Neural-network predictions (not first-principles results).

Crystal  Symmetry  Method  Interband ε2 (3 eV)
CaAu4Ga2  I4/mmm  ML-r²SCAN  8.9
InSr2Si  Cmcm  ML-r²SCAN  10.3
SrAuP2  No. 129  ML-r²SCAN  5.38
Y3Cu4Sn4  No. 130  ML-r²SCAN  16.4
Rh2In3  No. 164  ML-r²SCAN  8.0
Ga4S3  R-3m  ML-r2SCAN+rVV10  10.4
PbErAg4O8  No. 160  ML-r²SCAN  4.34
Ni6AuIn5  No. 10  ML-r²SCAN  9.9
TiPt2  No. 63  ML-r²SCAN  28.0
RhPt2  No. 71  ML-r²SCAN  13.4
PdPt5Sn  P4/mmm  ML-r²SCAN  11.6
La4Sc2SbSe  No. 10  ML-r2SCAN+rVV10  9.1
Ca4Mn13  C2/m  ML-r²SCAN  10.8
Y2CoPdO  No. 123  ML-r²SCAN  8.9
Ti6NbInC5  No. 123  ML-r²SCAN  14.6
Mg2Al10Ir3Pt9  No. 18  ML-r²SCAN  11.5
Sc4Rh7P6  Im-3m  ML-r²SCAN  15.9
NdCo4SnAs3  No. 65  ML-r²SCAN  11.1
Zr2TiN3  Immm  ML-r²SCAN  1.81
Ti2Cr3Ge4  No. 166  ML-r²SCAN  16.5
Ba2Pd5Te  P1  ML-r²SCAN  10.1
SrCa3Fe6Pd11Pt3  P-3m1  ML-r²SCAN  12.2
In2Pt5Sb  No. 55  ML-r²SCAN  12.2
Heusler Pd2HfGa  -  ML-r²SCAN  10.0
ScAl8Ga4Cu2Pd2  Pm  ML-r²SCAN  20.1
HfCaGa2  No. 63  ML-r²SCAN  11.9
RhNi2N2  No. 164  ML-r²SCAN  11.4
Mo6ON2  No. 162  ML-r²SCAN  24.4
La5Zn2Sn  No. 140  ML-r²SCAN  8.3
Sr2Pt4Bi3As  No. 115  ML-r²SCAN  9.4
Ta2BSb  No. 194  ML-r²SCAN  14.7
Gd4Al12Pt7Rh  P31m  ML-r²SCAN  9.9